Surrogate-model predictions

Formula	Method	Ideal work of separation [J/m^2]
P6/mmm YbSi2(10-11) on Cmcm ZrTe5(021)	ML-estimated r2SCAN+rVV10	1